Within ML-DFT (r2SCAN), crystalline Ti₃MoN₄ in contact with amorphous Al₂O₃, with 7 O/nm² at the interface (remark: a learned potential made the glass; this method failed a lab check) is found to have an EWF of 5.99 eV.

Within ML-r²SCAN and r²SCAN+rVV10, Cr₂SiSe₅ (P2₁/m) is found to have a static ε_r of 10.9.